# ML estimates for possibly hypothetical materials

Ni9Al2In (P4/mmm) by ML-r2SCAN -> spin polarisation of the current 15 %
Sc2RuMg (P4/mmm) by ML-r2SCAN -> Ranganathan–Ostoja-Starzewski anisotropy index 1.02